Estimated by a model fitted to DFT

Ni3P(110)/LaGa2(0001); ML-predicted r2SCAN+rVV10; work of separation 2.7 J/m²
Ar(100)/Y3TaO7(010); ML-predicted r2SCAN+rVV10; work of separation 0.17 J/m²